Calculated results with some random noise added

4H-silicon carbide (P63mc, no. 186), substitutional Sc impurity at the Si site adjacent to a missing C atom
functional: approximate DFT-HSE06
charge-state transition level (+1/0) referenced to the VBM: 1.11 eV

ferroelectric orthorhombic hafnium oxide, substitutional Al impurity at the Hf site adjacent to a substitutional N impurity at the O site
functional: approximate DFT-HSE06
charge-state transition level (+3/+1) referenced to the VBM: 1.87 eV

beta-Ga2O3 (C2/m), N on O's site next to a vacancy of O
functional: approximate DFT-HSE06
charge-state transition level (+3/+2) referenced to the VBM: 0.97 eV

theta-alumina, substitutional N impurity at the O site adjacent to a substitutional N impurity at the O site
functional: approximate DFT-HSE06
charge-state transition level (+3/+2) referenced to the VBM: 1.17 eV

hexagonal gallium nitride, substitutional Li impurity at the Ga site adjacent to a substitutional O impurity at the N site
functional: approximate DFT-HSE06
charge-state transition level (0/-1) referenced to the VBM: 1.07 eV